Estimates from a network trained on simulations for possibly hypothetical materials

Gd3Y5Te2O10 (Aea2), temperature: 300
functional: ML-r²SCAN
isotopically pure average lattice thermal conductivity at room temperature (r2SCAN, BTE): 4.1 W/mK

PaFeAl₂ (Cmcm)
functional: ML-r²SCAN
predicted bandgap: 0.00 eV

non-crystalline Si₀.₆₄Bi₀.₁₇W₀.₁B₀.₀₉O₁.₉₇
functional: ML-r2SCAN+rVV10
remark: a learned potential made the glass
elastic modulus: 48.7 GPa

Ga(010)/B-terminated NbB₂(0001) interface
functional: ML-r2SCAN+rVV10
remark: this method failed a lab check
work of separation: 2.37 J/m2

non-crystalline Si₀.₇₉Sr₀.₀₉Ti₀.₀₆B₀.₀₆Ox
functional: ML-r2SCAN+rVV10
remark: a learned potential made the glass
elastic modulus: 59 GPa

Zr3Rh2Mn (Cmmm)
functional: ML-r²SCAN
plasma energy ħω_p: 4.30 eV

BaSrHfLiO₆(110) slab (F4̄3m)
functional: ML-r2SCAN+rVV10
electron work function: 5.91 eV

amorphous Zr53Zn24La15Ti8 oxide
functional: ML-r2SCAN+rVV10
remark: a learned potential made the glass
energy of formation from the elements: -3.30 eV per atom